Within ML-r2SCAN, Y5Ga3Co6PdRh4 (space group P-3m1) is found to have a shear modulus G of 46.0 GPa. CaGaCu5Ru (space group P4/mmm, No. 123) was studied in ML-r2SCAN, where its shear modulus G equals 41.0 GPa. Within ML-r2SCAN, Ta15Zn6Mo7Rh15 (space group P3m1, No. 156) is found to have a shear modulus G of 93 GPa. spinel CuCr2Te4 was studied in ML-r2SCAN+rVV10, where its shear modulus G equals 23.6 GPa. Within ML-r2SCAN, CaScMn2Si2 (space group P-43n, No. 218) is found to have a shear modulus G of 51 GPa. Ca4SnAs4 (space group P-43n, No. 218) was studied in ML-r2SCAN, where its shear modulus G equals 24.0 GPa. UGe7V8O32 (space group Fmm2, No. 42) was studied in ML-r2SCAN+U, where its shear modulus G equals 126 GPa. LiLaZr3Ga5P (space group Pmn21, No. 31) was studied in ML-r2SCAN, where its shear modulus G equals 67 GPa.